Approximate values from a learned model (not simulated directly):

We ran ML-HSE on V$_{\mathrm{O}}$ in O3 Y2 (space group Ia$\bar{3}$) (remark: further charges may be stable) and found that its (0/−1) thermodynamic transition level above the valence band edge is 5.44 eV.
When V on Bi's site in Bi2Se2S (space group R3m) is calculated with ML-r2SCAN+rVV10 with HSE06 band edges (remark: further charges may be stable), the (0/−1) thermodynamic transition level above the valence band edge is 0.90 eV.